Read every value below as a machine-learned estimate of what the stated method would give, not as a calculation or measurement. Some random noise has been added.

ML-r2SCAN | a substitutional B atom at the Ge(001) face beneath a layer of Ru (remark: an idealized interface) | interfacial dopant segregation energy | -0.4 eV
According to ML-r2SCAN, the segregation energy (minimum dopant energy over interface sites minus its energy within the semiconductor) for the VGe2/Si(111) interface with an extra Fe atom between lattice sites (remark: an idealized interface) equals -2.4 eV.
System: a single Au interstitial at the buried interface of La5Si3-covered Ge(111) (remark: an idealized interface); functional: ML-r2SCAN; interface segregation energy (referenced to the dopant inside the semiconductor, negative if the best interface site attracts it): about -2.8 eV.
ML-r2SCAN puts the interface segregation energy (referenced to the dopant inside the semiconductor, negative if the best interface site attracts it) for Ru at an interstitial site sitting between the MoAl5 film and the Si(111) surface (remark: an idealized interface) at -3.47 eV.
Within the ML-r2SCAN approximation, the best-site segregation energy (interface minus semiconductor interior) for a single P atom replacing Si at the buried interface of Ti3Cu4-covered SiGe(001) (remark: an idealized interface) takes the value -1.9 eV.
In the ML-r2SCAN description of an extra Au atom between lattice sites at the buried interface of YSi (CrB type)-covered SiGe(001) (remark: an idealized interface), the segregation energy (final minus initial energy as the dopant leaves the semiconductor interior for the best interface site) is -2.56 eV.
Applied to TaPt2 on Si(001) with Te occupying one Si site at the interface (remark: an idealized interface), ML-r2SCAN gives the segregation energy per dopant atom as about -1.8 eV.
At the ML-r2SCAN level, the interfacial segregation energy (energy at the preferred interface site, taking the semiconductor interior as zero) for the ZrCr2/Si(001) interface with the F_i defect (remark: an idealized interface) is about -1.6 eV.
The entry for one Li atom in an interstitial position sitting between the FeGe film and the Ge(001) surface (remark: an idealized interface) records the ML-r2SCAN segregation energy per dopant atom as about -1.3 eV.
What does ML-r2SCAN give for the bulk-to-interface segregation energy of the GdSi2/Ge(111) heterointerface hosting the Nb interstitial (remark: an idealized interface)? about -2.58 eV.
